Estimates, from a fitted model

Columns: ML-estimated lattice constant a [nm]; ML-estimated bulk modulus [GPa]; ML-estimated volume per atom [Å³]; ML-estimated Debye characteristic temperature [kelvin]
rhombohedral KCa₄Sb₃S₁₂ (space group R3) = 0.92 32.0 25.5 247
TmIr3Ru (space group Pm-3m) = 0.431 240 15.96 279
tetragonal Si₂CoRu₂ (space group I4/mmm) = 0.408 221 12.53 430
Sn6PdCl3 (space group R-3c) = 0.89 47.0 26.1 174
hexagonal Cu₈.₀₆Ni₀.₇₁₇₆Sn₃.₁₄₆Pd₁.₀₇₆₄ (space group P6₃/m) = 0.78 122 14.19 282
tetragonal Sr₆Ag₃N₅ (space group P4₂mc) = 0.74 62 21.0 270
GdZn0.82Ga0.18 (space group Pm-3m) = 0.440 54 23.6 230
CoAgSeO (space group P4/nmm) = 0.333 91 15.38 230
cubic Hf₀.₇₅Zr₀.₂₅Zn₂ (space group Fd3̄m) = 0.81 112 16.55 296
tetragonal LaMn₁₂ (space group I4/mmm) = 0.87 103 14.38 385
tetragonal MnInGe (space group P4/nmm) = 0.417 62 18.35 266
trigonal V₁.₁₃Se₀.₇₃Te₁.₂₇ (space group P3̄m1) = 0.355 40.5 22.5 180
rhombohedral Fe₁₃Ir₃ (space group R3̄c) = 0.557 174 12.63 365
tetragonal Hg₀.₉₀₂₄Ca₀.₀₃₇₆Ba₂CuO₄.₀₈ (space group P4/mmm) = 0.412 72 17.86 261
cubic MgHfN₂ (space group Fm3̄m) = 0.407 197 11.07 579
tetragonal BaAlP (space group I4₁md) = 0.447 46.7 26.9 327